monoclinic sodium rhodium tin oxide Na₄RhSnO₆ in C2 was studied in ML-DFT (r2SCAN), where its hole effective mass m<sub>h</sub>* equals 5.7 m_0.

Within ML-DFT (r2SCAN), Sr4SeS5 in C2/m is found to have an average lattice thermal conductivity κ<sub>L</sub> at room temperature without isotope scattering (Boltzmann transport equation, r2SCAN) of 2.85 W/(m·K).

CuMgNiCoSe4 in Pnma was studied in ML-r2SCAN+rVV10, where its Drude plasma frequency equals 1.42 eV.

NbV<sub>6</sub>W<sub>5</sub> in Immm was studied in ML-DFT (r2SCAN), where its predicted band gap E<sub>g</sub> equals 0.00 eV.

Within ML-DFT (r2SCAN), a dilute Ga solute in Ti in P6<sub>3</sub>/mmc is found to have a solution energy E<sub>sol</sub> (elemental solute reference) of -1.15 eV.

Within ML-r2SCAN+rVV10, the (0001) surface of CaSc3Mg2 in P-6m2 is found to have a work function Φ of 2.95 eV.

SrAl<sub>2</sub>S<sub>4</sub> in F-43m was studied in ML-DFT (r2SCAN), where its hole effective mass m<sub>h</sub>* equals 1.77 m_0.

sodium chloride (110)/zinc hexafluorostannate (01-12) was studied in ML-r2SCAN+rVV10 with HSE06 band edges, where its valence band offset of NaCl with respect to ZnSnF<sub>6</sub> equals 3.45 eV.

Within ML-DD-RSH-CAM, the point defect Th<sub>i</sub> in CaThO<sub>3</sub> in Pnma (remark: further charges may be stable) is found to have a (0/+) level relative to the valence band maximum of 6.13 eV.

CaAl<sub>2</sub>O<sub>4</sub> in Imma was studied in ML-PBEsol+U, where its static relative permittivity equals 11.7.

1L tin monosulfide in contact with vanadium nitride (100) was studied in ML-r2SCAN+rVV10, where its energy per unit area to separate the interface into unrelaxed slabs equals 0.66 J m-2.

Within ML-r2SCAN+rVV10 with HSE06 band edges, calcium tungstate (101)/aluminum phosphide (110) is found to have a valence band offset of CaWO<sub>4</sub> with respect to AlP of -2.80 eV.